crystal; symmetry; functional; C11 [GPa]
Sc₃Ni₄Si₄; Immm, no. 71; ML-DFT (r2SCAN); 268
Sc3Mn8Ni5Rh3; P-1; ML-DFT (r2SCAN); 213
Co₄Ni₃Pt; Pmma, no. 51; ML-DFT (r2SCAN); 346
Mo₂Ir₂PtV₅; Imm2, no. 44; ML-DFT (r2SCAN); 455
LuBiO₂F₂; I4₁/amd, no. 141; ML-DFT (r2SCAN); 255
Sr3ZnTa2O9; P-3m1; ML-r2SCAN+U; 274
Eu₂AgAsRhO₁₀; P-31c, no. 163; ML-DFT (r2SCAN); 255
GdTi6Tl3Sb2S18; P2/c; ML-r2SCAN+rVV10 and r2SCAN; 53
Ta₅VMn₄; P4/mmm, no. 123; ML-DFT (r2SCAN); 445
Sr₂Ca₃Zn₅Ni₆Pd₈; P3m1, no. 156; ML-DFT (r2SCAN); 160
Dy₃NiAlS₇; P6₃, no. 173; ML-DFT (r2SCAN); 119
InGa₂CrS₆; C2/c, no. 15; ML-DFT (r2SCAN); 128
BaIr3; Pm-3m; ML-DFT (r2SCAN); 229
C₁₁H₁₀W₂O; Cmc2₁, no. 36; ML-r2SCAN+rVV10; 49
RbAg₂Sb; Fm-3m, no. 225; ML-DFT (r2SCAN); 49
HfBe₃C₄; Pm-3m, no. 221; ML-DFT (r2SCAN); 439
PbNa₈Se₁₆; P-3m1, no. 164; ML-r2SCAN+rVV10; 48
SrRhBi2; P4/nmm; ML-r2SCAN+rVV10; 97
MoSi₆₄; P-43m, no. 215; ML-DFT (r2SCAN); 166
Ca₁₅Cu₅Sn₄Sb₁₂; Immm, no. 71; ML-r2SCAN+rVV10; 92
Cr₅W₄Au; P4/mmm, no. 123; ML-DFT (r2SCAN); 389
Y6Mg23Sn; Fm-3m; ML-DFT (r2SCAN); 60
Pr₃Gd₅O₁₂; I2₁2₁2₁, no. 24; ML-r2SCAN and HSE06; 201
TiAg7PoPd28Au21; P1; ML-DFT (r2SCAN); 215